Estimates, from a fitted model

For each compound: ML-estimated volume per atom [Å³]; ML-estimated enthalpy of formation [eV/atom]; ML-estimated Young modulus [GPa]; ML-estimated volume modulus [GPa]
Sc₂PS: 18.12, -1.98, 167, 100
BaZn2Sn2O7: 12.96, -2.14, 155, 140
Al₂HgO₄: 10.84, -2.58, 166, 180
BaCaB₅H₂BrO₁₀: 11.35, -2.61, 89, 65
GdGa₃Pt₂: 17.59, -0.87, 141, 130
Cs₂Al₂As₃ (P2₁/c): 31.5, -0.72, 30.8, 22
B₆H₈N₂Cl₂O₉: 9.83, -1.68, 47.8, 30
Te₁.₈Ga₀.₂Rh₃: 17.55, -0.33, 134, 150
K₃DyFe₂O₈: 15.13, -1.98, 69, 56
Na₂MnF₆: 13.13, -2.80, 37.9, 29
TmH9C3: 8.87, -0.28, 35.4, 23
NiB₂F₀.₃Mo₁.₇: 10.17, -0.56, 387, 280
Sr₆V₄S₁₁O₅: 21.0, -2.04, 51, 43
KPt₅: 18.09, -0.10, 182, 160
CoH4C6O2F6: 11.22, -1.07, 19.1, 14
H₇C₆IBrO: 13.14, -0.13, 11.4, 10
ErTlCu (P6̄2m): 20.8, -0.36, 104, 80
CaAl3N: 16.57, -0.57, 139, 90
Na3Fe6PO13 (Pnma): 11.65, -1.95, 124, 110
TbZnCuBO₅: 10.80, -2.45, 154, 140
Cs₃NaOs₂O₉: 18.31, -1.57, 38.6, 30
ZrCu2H11C4SI2N (P21/c): 13.81, -0.31, 22.0, 15
Nd₁₁Nb₆H (Pna2₁): 26.7, -0.06, 57, 56
AuBrO (Pnma): 21.0, -0.09, 35.2, 36